Estimates for ideal, clean interfaces

Compound, Method, Interfacial work of separation [J m-2]
rhombohedral NdAlO3(11-20)/rhombohedral GeTe(11-20) interface, estimated r2SCAN+rVV10, 0.6